Surrogate-model predictions

With ML-predicted HSE06, we obtain for a nearest-neighbor pair of a V_S vacancy and Ni substituting for Mo in bulk 2H-MoS2 (remark: shallow levels aren't counted) a -1/-2 thermodynamic level (from VBM) of 1.06 eV. With ML-predicted HSE06, we obtain for Si replacing a Zr atom next to a H interstitial in baddeleyite (ZrO2) a binding energy with pair and constituents neutral of 1.09 eV. Calculations on Cd hopping via vacancies in TaN (P-6m2) (WC-type, on Ta's site, paired with a vacancy of Ta) with ML-predicted r2SCAN yield a rate-limiting migration barrier of 3.31 eV. With ML-predicted HSE06, we obtain for Ag at a site normally held by Sc as a nearest neighbour of the Ge-on-Sc substitution in bixbyite Sc2O3 (remark: shallow levels aren't counted) a thermodynamic charge transition level (+2/+1) from the valence band of 0.34 eV. With estimated r2SCAN, we obtain for the interstitial Ga atom in the +3 charge state in Cu2O (Pn-3m) (cuprite) a migration barrier of 0.58 eV. With estimated HSE06 hybrid DFT, we obtain for vanadium in an interstitial position complexed with Ga at a substitutional site in germanium (remark: shallow levels aren't counted) a (+/0) level relative to the valence band maximum of 0.56 eV. Calculations on the Mn_Hf-Li_i pair in HfZrO4 (Pc) (an ordered alloy) with surrogate HSE06 yield a charge-conserving binding energy for Mn_Hf(-3) + Li_i(0) → Mn_Hf–Li_i(-3) of 1 eV. With ML-estimated HSE06, we obtain for Li at an interstitial site adjacent to F at a site normally held by O in ZrSiO4 (I41/amd) (remark: shallow levels aren't counted) a 0/-2 charge-state transition energy above the VBM of 6.2 eV. With surrogate HSE06, we obtain for Sb atom at an interstitial site with charge +5 in CdTe (zinc-blende) a migration barrier of 1.61 eV. Calculations on In substituting for Mg directly beside B on the Mg sublattice in rock-salt MgO with ML-predicted HSE06 (remark: shallow levels aren't counted) yield a ε(+2/0) above the valence band maximum of 5.15 eV. With ML-estimated HSE06, we obtain for interstitially diffusing P with charge +1 in rhombohedral YOF a migration barrier of 1.18 eV. With ML-estimated HSE06, we obtain for the Si_N-Zr_Al complex in w-AlN a binding energy with the Fermi level at the conduction band's bottom of 0.18 eV.